Predictions of a model fitted to DFT for real and hypothetical materials.

Crystal & Symmetry & Theory & r2SCAN band gap without spin-orbit coupling [eV] \\
\hline
Mg₃O₁₂Te₄Zn & R3̄m & ML-r2SCAN meta-GGA & 3.62 \\
NaY(SO₄)₂ (sodium yttrium sulfate) & P1̄ & ML-r2SCAN meta-GGA & 6.34 \\